| compound | space group | functional | daylight transmittance of a 10 nm film [%] |
|---|---|---|---|
| Zn$_{2}$ZrRh$_{9}$ | P4/mmm | ML-r²SCAN | 17.0 |
| Sc$_{5}$RhPd$_{2}$ | Pbam | ML-r²SCAN | 35.2 |
| CuCrNi$_{6}$ | P4/mmm | ML-r²SCAN | 14.9 |
| YZr$_{3}$N | I4/mmm | ML-r²SCAN | 29.0 |